MoBa<sub>3</sub>N<sub>4</sub> (Pbca) / ML-r2SCAN / universal anisotropy index A^U: 0.54
MgNiTeP<sub>3</sub>O<sub>12</sub> (R3c) / ML-r2SCAN+U / universal anisotropy index A^U: 0.221
O6PRbS (Fddd) / ML-r2SCAN / universal anisotropy index A^U: 2.44
Mo<sub>2</sub>AgScO<sub>8</sub> (C2/m) / ML-r2SCAN / universal anisotropy index A^U: 1.31
Ga<sub>2</sub>CoIr<sub>4</sub>Fe (P4/mmm) / ML-r2SCAN / universal anisotropy index A^U: 0.69
La3Sc4In4 (Immm) / ML-r2SCAN / universal anisotropy index A^U: 1.06
Sr2PtNi2 (Immm) / ML-r2SCAN / universal anisotropy index A^U: 1.09
GaPdCo<sub>3</sub>La (R-3m) / ML-r2SCAN / universal anisotropy index A^U: 1.16
AgTl<sub>3</sub>Al<sub>3</sub>As<sub>4</sub>F<sub>25</sub> (P-1) / ML-r2SCAN / universal anisotropy index A^U: 1.50
Gd<sub>5</sub>NPd<sub>4</sub> (R-3m) / ML-r2SCAN+rVV10 / universal anisotropy index A^U: 0.116
Al4BiSb2Te (P2/m) / ML-r2SCAN+rVV10 / universal anisotropy index A^U: 1.16
Y6Sb2Te3Se (C2/m) / ML-r2SCAN+rVV10 / universal anisotropy index A^U: 1.91